Task: estimate the ML-DFT-r2SCAN result for crystalline Re₃Ti in contact with a-HfO₂ (remark: a learned potential made the glass).
Answer: unrelaxed work of separation 3.17 J/m^2

Q: What does ML-r2SCAN+rVV10 give for Ca (111) on top of C54-structured TiSi₂ (010) (remark: this method failed a lab check)?
A: The interfacial cleavage energy is 2.03 J/m^2.

Q: What does ML-r2SCAN with HSE06 band edges give for the HfRh₃/AlGaAs₂ (001) contact (remark: this method failed a lab check)?
A: The Schottky barrier height for electrons is 0.87 eV.

Task: estimate the ML-DFT-r2SCAN result for SrRuSbS₆ (space group #143).
Answer: G 21.2 GPa

Task: estimate the ML-HSE06 + SOC result for In₀.₇₅Ga₀.₂₅As₀.₁₈₇₅P₀.₈₁₂₅/GaAs₁₋ₓPₓ (x = 0.0625) on a (110) AlAs substrate (remark: this method failed a lab check).
Answer: conduction band offset ΔEc (positive if lower in the first layer) 0.07 eV

Task: estimate the ML-DFT-HSE06 result for the H self-interstitial in Zr₃In₃Ga₄H₃O₁₈ (space group #15) (remark: further charges may be stable).
Answer: trap level Et − Ev (0/+) 4.27 eV

Task: estimate the ML-r2SCAN+D3 result for amorphous Si41Sb16Te22Se21 (remark: a learned potential made the glass).
Answer: predicted energy gap excluding band tails 1.35 eV

Q: What does ML-DFT-r2SCAN give for a dilute Cu solute in Nb (space group Im-3m)?
A: The solution energy relative to the elemental solute is 0.46 eV.

Q: What does ML-r2SCAN+rVV10 give for VC₁₀O₆N₃H₈ (space group #2)?
A: The predicted band-gap energy is 2.21 eV.

Task: estimate the ML-DFT-PBEsol result for the (210) facet of SrNi₃Sb₃ (space group #200).
Answer: surface formation energy 0.76 J/m^2

Task: estimate the ML-DFT-r2SCAN result for LaFe₃B₂ (space group #191).
Answer: intrinsic resistivity at 300 K 49 μΩ cm

Q: What does ML-r2SCAN+U give for ZnMnF₄ (space group #14) (temp. 300 K)?
A: The isotope-pure lattice thermal conductivity (LTC) is 5.0 W m⁻¹ K⁻¹.